Neural-network predictions for possibly hypothetical materials (not first-principles results).

Au2Sr2AsP (P-6m2) | ML-r2SCAN | reflectance at a wavelength of 650 nm 41 %
Ta3LiB8 (P6/mmm) | ML-r2SCAN | reflectance at a wavelength of 650 nm 59 %
copper peroxide (Pa-3) | ML-r2SCAN | reflectance at a wavelength of 650 nm 48 %
Sc12Ni6Bi (Im-3) | ML-r2SCAN | reflectance at a wavelength of 650 nm 52 %
Zr7Cu2Sc3 (R-3m) | ML-r2SCAN | reflectance at a wavelength of 650 nm 60 %
Al2GaLa8 (C2/m) | ML-r2SCAN | reflectance at a wavelength of 650 nm 64 %
Rh5Ru3Ni4Sc2Zr2 (P4/mmm) | ML-r2SCAN | reflectance at a wavelength of 650 nm 61 %
TiCeGe (I4/mmm) | ML-r2SCAN | reflectance at a wavelength of 650 nm 48 %
Cu2PtLa (Cmcm) | ML-r2SCAN | reflectance at a wavelength of 650 nm 54 %
In3PdSc8 (P63mc) | ML-r2SCAN | reflectance at a wavelength of 650 nm 54 %
Al24Tl4Ga7B (P6/mmm) | ML-r2SCAN | reflectance at a wavelength of 650 nm 83 %
Sc3Pd2Zn4 (C2/m) | ML-r2SCAN | reflectance at a wavelength of 650 nm 61 %
Sr2La3Ga19Ni9Rh2 (P-62m) | ML-r2SCAN | reflectance at a wavelength of 650 nm 57 %
Zn5MgLa2 (Cmcm) | ML-r2SCAN | reflectance at a wavelength of 650 nm 60 %
Ga2AgPd8 (C2/m) | ML-r2SCAN | reflectance at a wavelength of 650 nm 63 %
Au4In4Ba (P42/nmc) | ML-r2SCAN | reflectance at a wavelength of 650 nm 67 %